Estimates, from a fitted model

Columns: ML-estimated thermal conductivity κ [W/(cm K)]; ML-estimated highest Γ-point phonon frequency [cm⁻¹]
Y2Si2S7 = 0.0190 590
Co5Sm3O12 = 0.054 700
CeTlTe2 = 0.0091 140
K2SrGeSe4 = 0.0100 280
EuBr2 = 0.0102 150
CoMoSeO = 0.0436 560
Ag2LiGaP2 = 0.0187 350
Tm3NbO7 = 0.0104 870